Surrogate-model predictions

* cubic LuRh2(110) with a fcc Cu(110) overlayer: ML-estimated r2SCAN+rVV10 W_sep 4.1 J/m2
* FeB-type ZrGe(010) with a bcc Li(110) overlayer: ML-estimated r2SCAN+rVV10 W_sep 1.8 J/m2
* Fm-3m Al(110) on Im-3m V(110): ML-estimated r2SCAN+rVV10 W_sep 3.7 J/m2
* tetragonal Ba2OTe(001) with a Pu2C3-type Y2C3(100) overlayer: ML-estimated r2SCAN+rVV10 (remark: this method failed a lab check: work of separation) W_sep 0.6 J/m2
* fcc Ni(100) with a cubic Ir(100) overlayer: ML-estimated r2SCAN+rVV10 W_sep 5.4 J/m2
* cubic InP(111)B with a hexagonal Na3As(0001) overlayer: ML-estimated r2SCAN+rVV10 W_sep 1.1 J/m2
* cubic Y2Ti2O7(100) with a spinel ZnAl2S4(100) overlayer: ML-estimated r2SCAN+rVV10 W_sep 1.5 J/m2
* P-6m2 MoP(0001) on Fm-3m AgBr(100): ML-estimated r2SCAN+rVV10 (remark: this method failed a lab check: work of separation) W_sep 2 J/m2
* monoclinic Nb2Se(100) with a cubic Yb(111) overlayer: ML-estimated r2SCAN+rVV10 W_sep 1.7 J/m2
* orthorhombic TlF3(010) with a fcc Ag(100) overlayer: ML-estimated r2SCAN+rVV10 (remark: this method failed a lab check: work of separation) W_sep 1.6 J/m2
* trigonal CaMg2N2(0001) with an orthorhombic YGe(111) overlayer: ML-estimated r2SCAN+rVV10 (remark: this method failed a lab check: work of separation) W_sep 1 J/m2
* rutile RuO2(110) with a β-Mo2N(001) overlayer: ML-estimated r2SCAN+rVV10 W_sep 2.9 J/m2